triclinic Be4Sr4Ge19 (P1) by ML-r²SCAN shifted to the HSE06 gap → refractive index at 589 nm (along c) 4.91
orthorhombic CuBa2H5 (Ama2) by ML-r²SCAN+rVV10 shifted to the HSE06 gap → refractive index at 589 nm (along c) 2.38